Estimates, from a fitted model

# ML-estimated highest zone-centre phonon frequency [cm⁻¹]; ML-estimated volume per atom [Å³]; ML-estimated temperature of fusion [K]; ML-estimated polycrystalline bulk modulus [GPa]; ML-estimated Debye temperature [K]
KTlP$_2$O$_6$ = 1200 16.15 867 27.9 266
Rb$_3$AgS$_2$ = 280 35.5 953 19.2 148
GaSiBrO$_3$ = 1100 17.44 1148 35.6 319
RbFeS$_{1.96}$Se$_{0.04}$ = 410 26.4 1131 26.8 217
K$_3$BO$_8$ = 1300 14.90 763 25.6 276
ZnI$_2$N$_4$O$_{12}$ = 1400 14.45 526 19.2 221
MgHf$_2$O$_5$ = 760 12.53 2523 164 464
trigonal Ba$_3$As$_6$O$_6$N$_8$ (P$\bar{3}$) = 1000 15.53 1201 60 334
TiN$_{0.9226}$O$_{0.0384}$ = 590 9.64 3107 300 839
orthorhombic Sr$_4$InNbO$_8$ (Cmmm) = 730 14.60 2090 118 422
Ba$_2$SrReO$_6$ = 760 15.51 2062 118 320
tetragonal Sr$_2$F$_2$Co$_2$OSe$_2$ (I4/mmm) = 460 17.00 1450 63 256
CuPdS$_8$Tl$_2$Zn$_2$ = 420 21.5 929 46.1 232
GdLa$_3$(GaO$_3$)$_4$ = 700 12.32 1907 164 459
Mg$_2$As$_{1.61}$P$_{0.39}$O$_7$ = 1100 11.64 1427 106 551
SrSc$_2$O$_4$ = 670 12.64 2392 151 582